ML-r2SCAN meta-GGA predicts that a-SiO2/(Zr,Bi)O_x/a-HfO2 (Zr:Bi = 75:25 in the interlayer) (remark: a learned potential made the glass; this method failed a lab check; the HfO2 is largely crystalline) has a threshold voltage shift of -0.28 V.

ML-r2SCAN meta-GGA predicts that a-SiO2/(Al,Ta)O_x/a-HfO2 (Al:Ta = 50:50 in the interlayer) (remark: a learned potential made the glass; this method failed a lab check; the HfO2 is largely crystalline) has a threshold voltage shift of 0.06 V.

ML-r2SCAN meta-GGA gives amorphous SiO2/HfO2 with a mixed-oxide dipole layer (50% Ta, 50% Sc, 10.9×10¹⁴ cations/cm²) (remark: a learned potential made the glass; this method failed a lab check; the HfO2 is largely crystalline) a threshold voltage shift of -0.10 V.

ML-r2SCAN meta-GGA gives a-SiO2/(Be,Sr)O_x/a-HfO2 (Be:Sr = 50:50 in the interlayer) (remark: a learned potential made the glass; this method failed a lab check; the HfO2 is largely crystalline) a threshold voltage shift of -0.66 V.